Formula; Symmetry; Case; Theory; Remark; Result
tetragonal Y₂FeGa₈; P4/mmm, No. 123; Y and Fe on each other's sites, charge: 0; ML-r2SCAN; -; close anti-site pair energy 2.57 eV
hexagonal germanium(IV) nitride; P6₃/m, No. 176; (0001) slab, from the bulk band edges; ML-r2SCAN; -; ionization potential (IP) 6.28 eV
a-SiO₂/a-HfO₂ heterostructure with a ternary oxide interlayer of 75 cation% Al and 25 cation% Gd; -; -; ML-r2SCAN; "a learned potential made the glass; this method failed a lab check; the HfO2 is largely crystalline"; ΔVt -0.046 V
OsTa/HfSiO₄; -; -; ML-r2SCAN; "a learned potential made the glass; this method failed a lab check"; effective workfunction Φ_eff 4.26 eV
PtAg2Sn8; C2/m; -; ML-r2SCAN; -; plasma frequency ω_p 4.81 eV
rock-salt KI(110) deposited on tetragonal BaTiO₃(110), lattice match 2; -; -; ML-r2SCAN+rVV10 with HSE06 band edges; -; valence band step from BaTiO₃ to KI 0.63 eV
monoclinic Na₂TiO₂F; C2/m, No. 12; for T = 300 K; ML-r2SCAN+U; -; isotopically pure lattice thermal conductivity 6.4 W/m·K
Ca3Au on Ga2AsP(001); -; -; ML-r2SCAN; -; interfacial energy -1.43 J/m^2